Machine-learning estimates for known or invented materials (not simulated directly).

Compound	Symmetry	Case	Theory	Remark	(−/0) level relative to the valence band maximum [eV]
Bi2BaB4O10	P2_1/c, #14	point defect As_O	ML-DD-RSH-CAM	further charges may be stable	3.35
Si2SeS3	Cm	Al on Si's site	ML-HSE06 hybrid DFT	further charges may be stable	0.79
Ga2GeSe	I-42d, #122	point defect Ge_Se	ML-r2SCAN+rVV10 with HSE06 band edges	further charges may be stable	0.16
Ca2Si3O8	C2/m, #12	point defect Al_Si	ML-HSE06 hybrid DFT	further charges may be stable	0.77
Ag2CdSnSeS3	Cm	Al on Sn's site	ML-DD-RSH-CAM	further charges may be stable	0.17
lead(II) oxide (PbO)	P4/nmm, #129	point defect N_O	ML-HSE06 hybrid DFT	further charges may be stable	0.63
CdZnSnTe4	I-4	Zn on Cd's site	ML-HSE06 hybrid DFT	further charges may be stable	1.59
AlGaSrS4	P4/nbm, #125	point defect Cl_S	ML-HSE06 hybrid DFT	further charges may be stable	3.26
Al32Ge15CS16	P-4	Si on Al's site	ML-r2SCAN with HSE06 band edges	further charges may be stable	1.67
Al2SiS	I-42d	S on Al's site	ML-HSE06 hybrid DFT	further charges may be stable	0.87
ordered Mg1.5Hg1.5Al3Te8	P-1, #2	point defect Ir_Te	ML-HSE06 hybrid DFT	further charges may be stable	0.57
CdSbS2Cl	Pnma, #62	point defect Nb_Sb	ML-DD-RSH-CAM	further charges may be stable	2.18